{"formula": "Al₃CuTi₂", "sg": "P3̄m1", "xc": "ML-DFT-r2SCAN", "shear modulus [GPa]": 78}
{"formula": "In0.25Ga0.75As0.0625Sb0.9375/GaSb on GaAs(001)", "xc": "ML-HSE06 + SOC", "remark": "this method failed a lab check", "valence band offset E_v(In₀.₂₅Ga₀.₇₅As₀.₀₆₂₅Sb₀.₉₃₇₅) − E_v(GaSb) [eV]": 0.06}
{"formula": "Ag₂MgSiTe₄", "sg": "I4̄2m", "case": "(110) facet, from the bulk band edges", "xc": "ML-DFT-HSE06", "VBM depth below vacuum [eV]": 5.86}
{"formula": "R-3m PtCoO2(0001) on P63mc MgTe(10-10)", "xc": "ML-r2SCAN+rVV10", "remark": "this method failed a lab check", "ideal work of separation (W_sep) [J/m²]": 2.74}
{"formula": "CuGdKO₃", "sg": "P2₁/m", "case": "(101) facet, from the bulk band edges", "xc": "ML-DFT-HSE06", "VBM depth below vacuum [eV]": 4.54}
{"formula": "As₆Mn₅P₄Ti₅", "sg": "I4/mmm", "case": "neutral vacant As site (Va_{As}), μ_As at the As-rich limit", "xc": "ML-DFT-r2SCAN", "defect formation energy [eV]": 1.28}
{"formula": "AgAsPd₅", "sg": "P4/mmm", "xc": "ML-DFT-r2SCAN", "K_0 [GPa]": 156}
{"formula": "Ba₂Ga₅Ge₃", "sg": "Ibam", "xc": "ML-DFT-r2SCAN", "K_0 [GPa]": 54}
{"formula": "La3Pt2AgIn3", "sg": "P-62m", "case": "(30-32) surface", "xc": "ML-DFT-r2SCAN", "γ_surf [J/m²]": 1.02}
{"formula": "Si(001) with a BaSi₆ overlayer, with segregated Se", "xc": "ML-DFT-r2SCAN", "interface energy [J/m²]": -0.16}
{"formula": "AlH₇Mg₂", "sg": "P4₁2₁2", "xc": "ML-DFT-r2SCAN", "predicted energy band gap [eV]": 4.01}
{"formula": "K₂CrCl₅·H₂O", "sg": "Pnma", "xc": "ML-DFT-r2SCAN", "effective mass of holes [m_e]": 7.8}
{"formula": "Ba0.5Sr0.5HfO3/SrZr0.5Hf0.5O3 on LaGaO3(001)", "xc": "an ML model of a dielectric-dependent hybrid + SOC", "remark": "this method failed a lab check", "valence band offset E_v(Ba₀.₅Sr₀.₅HfO₃) − E_v(SrZr₀.₅Hf₀.₅O₃) [eV]": 0.07}
{"formula": "Au₁₁Cu₃Ge₄Sn₂Y₁₄", "sg": "P31m", "xc": "ML-DFT-r2SCAN", "predicted energy band gap [eV]": 0.00}
{"formula": "Al₃In₄Li₉Te₁₅", "sg": "Cmc2₁", "xc": "ML-r2SCAN+rVV10", "CBM effective mass [m_e]": 0.49}
{"formula": "Sb₄Se₄Si", "sg": "P3̄m1", "case": "(101̄2) facet", "xc": "ML-r2SCAN+rVV10", "γ_surf [J/m²]": 0.38}
{"formula": "C₄N₄NiZn", "sg": "P4₂/mcm", "case": "T/K = 300", "xc": "ML-DFT-r2SCAN", "monoisotopic lattice thermal conductivity [W/(m·K)]": 2.04}
{"formula": "Fd-3m LiZn(100) on Pbca PdS2(001)", "xc": "ML-r2SCAN+rVV10 with HSE06 band edges", "remark": "this method failed a lab check", "Schottky barrier height for electrons [eV]": 0.32}
{"formula": "melt-quenched amorphous 68HfO₂·18GeO₂·14ZrO₂", "xc": "ML-r2SCAN+rVV10", "remark": "a learned potential made the glass", "Young modulus [GPa]": 133}
{"formula": "CaMg2P2", "sg": "P-3m1", "case": "Ca and Mg on each other's sites, charge: 0", "xc": "ML-DFT-r2SCAN", "formation energy of a close antisite pair [eV]": 1.96}
{"formula": "CaZn(ZrO3)2", "sg": "R-3", "case": "(0001) surface, from the bulk band edges", "xc": "ML-DFT-r2SCAN", "VBM depth below vacuum [eV]": 6.44}
{"formula": "W₃Nb/amorphous SiO₂ gate stack", "xc": "ML-DFT-r2SCAN", "remark": "a learned potential made the glass; this method failed a lab check", "WF_eff [eV]": 4.03}
{"formula": "AgAl₄Ta", "sg": "F4̄3m", "xc": "ML-DFT-r2SCAN", "predicted energy band gap [eV]": 0.00}
{"formula": "As₄Cr₄RuTc₃", "sg": "P6̄2m", "case": "(112̄2) facet", "xc": "an ML model of the study of adsorption in HSE06 (starting from r2SCAN's structures)", "COOH adsorption energy (HSE06) [eV]": -1.64}